ML-r²SCAN predicts that Hf2MoPdC in P4/mmm has a Debye temperature of 394 K.
ML-r²SCAN gives BaMoNi6 in Pmm2 a Debye temperature of 307 K.
ML-r2SCAN+rVV10 gives C8H12HgO2S2 in C2/c a Debye temperature of 237 K.
ML-r²SCAN predicts that SrHf2WO8 in C2/m has a Debye temperature of 382 K.
ML-r²SCAN gives Ta4Mn3Zn4Co21 in P6mm a Debye temperature of 413 K.
ML-r²SCAN predicts that Pd3Cr8In in Pmma has a Debye temperature of 380 K.
ML-r²SCAN predicts that CaPtY4Ge2 in R-3m has a Debye temperature of 259 K.
ML-r²SCAN predicts that Ca2Y10Ta3Se2S12 in R-3m has a Debye temperature of 373 K.
ML-r²SCAN predicts that Se5VC6 in C2/m has a Debye temperature of 299 K.
ML-r2SCAN+rVV10 gives FrLi2AlZn3As4 in Cc a Debye temperature of 292 K.
ML-r²SCAN predicts that La5Y10Co3Sb4As2 in Cmmm has a Debye temperature of 268 K.
ML-r2SCAN+rVV10 gives Y2SnS in P4/nmm a Debye temperature of 310 K.